Si0.67Sr0.28Zr0.05O0.705N0.677 glass; ML-r2SCAN+rVV10 (remark: a learned potential made the glass); Young's modulus 106 GPa
amorphous B79Si21 oxynitride with 50% N; ML-r2SCAN+rVV10 (remark: a learned potential made the glass); Young's modulus 88 GPa
68.4SiO2-31.6La2O3 glass (mol%); ML-r2SCAN+rVV10 (remark: a learned potential made the glass); Young's modulus 76 GPa
Hf9As8S83 glass; ML-r2SCAN+rVV10 (remark: a learned potential made the glass); Young's modulus 14 GPa